Estimates for ideal, clean interfaces

LaPd3(100)/CaS(100) was studied in ML-r²SCAN+rVV10 (remark: this method failed a lab check: work of separation), where its W_sep equals 1.43 J m-2.
Within ML-r²SCAN+rVV10, Nb3B4(001)/CsBr(110) (remark: this method failed a lab check: work of separation) is found to have a W_sep of 0.56 J m-2.
La(001) on KTaO3(110) (cubic perovskite structure) was studied in ML-r²SCAN+rVV10 (remark: this method failed a lab check: a work of adhesion's change between two substrates), where its W_sep equals 1.74 J m-2.
P42/mnm Bi2MgO6(100) on P2/c ScNbO4(010) was studied in ML-r²SCAN+rVV10, where its W_sep equals 1 J m-2.
Hf(0001) on CaTiO3(001) (orthorhombic perovskite structure) was studied in ML-r²SCAN+rVV10 (remark: this method failed a lab check: a work of adhesion's change between two substrates), where its W_sep equals 2.46 J m-2.
Within ML-r²SCAN+rVV10, Ta(100)/GaP(110) (remark: this method failed a lab check: work of separation) is found to have a W_sep of 3.29 J m-2.
Within ML-r²SCAN+rVV10, Fm-3m LaBi(100) on Fm-3m K2SiF6(111) (remark: this method failed a lab check: work of separation) is found to have a W_sep of 0.29 J m-2.
Nb(111)/Co2MnSi(110) was studied in ML-r²SCAN+rVV10, where its W_sep equals 3.93 J m-2.
Ag(100)/SrTl(110) was studied in ML-r²SCAN+rVV10, where its W_sep equals 1.71 J m-2.
Within ML-r²SCAN+rVV10, Co2Si(001)/Zn2SnO4(010) [spinel (110)] (remark: this method failed a lab check: work of separation) is found to have a W_sep of 2.94 J m-2.
Pm-3n Nb3Sn(100) on P-3m1 Ti2O(0001) was studied in ML-r²SCAN+rVV10, where its W_sep equals 3.93 J m-2.
PtSn(10-11)/Pb(111) was studied in ML-r²SCAN+rVV10, where its W_sep equals 1.91 J m-2.
Within ML-r²SCAN+rVV10, TaB2(10-12)/Hf3AlN(010) is found to have a W_sep of 4.47 J m-2.
Within ML-r²SCAN+rVV10, Ti3B4(001)/MnPd(110) is found to have a W_sep of 3.28 J m-2.
Within ML-r²SCAN+rVV10, Pt(100)/Cs2Se3(110) (remark: this method failed a lab check: work of separation) is found to have a W_sep of 1.39 J m-2.
Within ML-r²SCAN+rVV10, TiB(101)/LaRu2(100) is found to have a W_sep of 4.2 J m-2.
Re(10-11)/Bi12SiO20(110) was studied in ML-r²SCAN+rVV10 (remark: this method failed a lab check: work of separation), where its W_sep equals 2.06 J m-2.
CaNb2O4(100)/ZnGa2O4(100) was studied in ML-r²SCAN+rVV10, where its W_sep equals 2.15 J m-2.
Within ML-r²SCAN+rVV10, Pb(001) on HfC(110) (rock salt type) (remark: this method has passed no lab check, and failed one on pairs that react) is found to have a W_sep of 2.16 J m-2.
R-3m CuAlO2(01-12) on Cmcm Sr2Ta2O7(010) was studied in ML-r²SCAN+rVV10, where its W_sep equals 0.85 J m-2.
Within ML-r²SCAN+rVV10, LaInO3(110)/ZnSnF6(01-12) is found to have a W_sep of 1.52 J m-2.
MgF2(100)/CuInTe2(110) was studied in ML-r²SCAN+rVV10, where its W_sep equals 0.34 J m-2.
FeNi3(110)/fcc Co(110) was studied in ML-r²SCAN+rVV10, where its W_sep equals 6.44 J m-2.
Within ML-r²SCAN+rVV10, Cu2ZnSnS4(100)/WO3(001) is found to have a W_sep of 0.41 J m-2.